crystal, space group, method, bulk elastic modulus [GPa]
Pd2In3, R-3c, ML-r²SCAN+rVV10, 101
Pt2GaAl2, P3m1, ML-DFT (r2SCAN), 163
ScMgZrRu, #162, ML-DFT (r2SCAN), 88
Ca6La6Hf5Bi5, #4, ML-r²SCAN+rVV10, 47
La4Sb3As, #215, ML-r²SCAN+rVV10, 56
Mg4Ge3Se10, #122, ML-r²SCAN+rVV10, 32
NiCu4Ga, #51, ML-DFT (r2SCAN), 165
Hg15Cd16RuO16S16, #1, ML-DFT (r2SCAN), 65
ZnW2Se2S2, #194, ML-DFT (r2SCAN), 72
LiZnZrVN4, C2/m, ML-DFT (r2SCAN), 131
Hf4SeCl4O5, Immm, ML-r²SCAN+rVV10, 56
ScTi2Ir3, #164, ML-DFT (r2SCAN), 213
CsMoF4, #14, ML-r²SCAN+U, 29
PdAu4Zn, C2/m, ML-DFT (r2SCAN), 153
NaCr4Rh(CO)20(C2HNF2)3(CN)F2, P1, ML-r²SCAN+rVV10, 13
MnCu4Ag12Au2, R-3, ML-DFT (r2SCAN), 115